Estimated by a model fitted to DFT

## nickel monosilicide [Pnma], aluminum–vacancy pair moving on the silicon sublattice, orthorhombic
estimated r²SCAN results
migration barrier: 1.65 eV

## CoSi2 [Fm-3m], Ni migration by the vacancy mechanism, fluorite-type, on Si's site, paired with a vacancy of Si
ML-estimated r²SCAN results
migration barrier: 1.69 eV

## carborundum [P6_3mc], cadmium–vacancy pair moving on the silicon sublattice, 4H, doubly negative
ML-estimated r²SCAN results
migration barrier: 3.8 eV

## scandium(III) oxide [Ia-3], interstitial iron diffusion, bixbyite, net charge 0
ML-r²SCAN results
migration barrier: 0.91 eV

## zinc(II) sulfide [F-43m], interstitial silicon diffusion, zinc-blende, doubly positive
surrogate HSE results
migration barrier: 1.16 eV

## disilicon dinitride oxide [Cmc2_1], interstitial vanadium diffusion, orthorhombic, triply positive
ML-predicted r²SCAN results
migration barrier: 0.88 eV

## titanium [P6_3/mmc], sulfur–vacancy pair moving on the titanium sublattice, hcp
ML-estimated r²SCAN results
migration barrier: 1.16 eV

## LiTaO3 [R3c], Pt migration by the interstitial mechanism, rhombohedral, charge +2
surrogate r²SCAN results
migration barrier: 2.16 eV

## GeO2 [P42/mnm], Co migration by the interstitial mechanism, rutile, charge +1
ML-estimated r²SCAN results
migration barrier: 0.48 eV

## calcium difluoride [Fm-3m], interstitial gallium diffusion, fluorite-type, singly positive
estimated r²SCAN results
migration barrier: 1.17 eV

## hafnium dioxide [P2_1/c], interstitial phosphorus diffusion, monoclinic, triply positive
ML-predicted r²SCAN results
migration barrier: 2.54 eV

## gallium mononitride [P6_3mc], interstitial rhenium diffusion, wurtzite, singly positive
ML-r²SCAN results
migration barrier: 1.49 eV